{"compound": "MgPtSn4", "space_group": "P21/m", "method": "ML-r2SCAN meta-GGA", "interband contribution to ε2 at 0.5 eV": 105}